ML-HSE06 predicts that LiGaO2 [P63/mmc] has a high-frequency dielectric constant of 3.41. ML-r²SCAN gives orthorhombic K2U2SbPO12 [Ima2] a high-frequency dielectric constant of 3.35. ML-r2SCAN and r2SCAN+rVV10 predicts that orthorhombic BiAsS3 [Pna2_1] has a high-frequency dielectric constant of 9.5. ML-r²SCAN predicts that tetragonal AgSiGaO4 [I-4] has a high-frequency dielectric constant of 3.02. ML-r2SCAN and HSE06 gives monoclinic scandium neodymium oxide (ScNd3O6) [C2] a high-frequency dielectric constant of 3.80. ML-HSE06 predicts that monoclinic KPuOBr3 [P2_1/c] has a high-frequency dielectric constant of 3.46. ML-r²SCAN gives orthorhombic Mg3AsN [Pnma] a high-frequency dielectric constant of 8.1. ML-HSE06 gives CsNa3Mo2O8 [R3] a high-frequency dielectric constant of 2.56. ML-HSE06, on the structure from r2SCAN+U predicts that orthorhombic potassium rubidium palladium fluoride (K2RbPdF5) [Ima2] has a high-frequency dielectric constant of 2.10. ML-HSE06 gives NaClO4·H2O [C2/c] a high-frequency dielectric constant of 2.09. ML-r2SCANh predicts that rhombohedral yttrium protactinium sulfide (YPaS4) [R-3m] has a high-frequency dielectric constant of 7.66. ML-r²SCAN gives KNaTlNbO5 [Cmm2] a high-frequency dielectric constant of 3.93.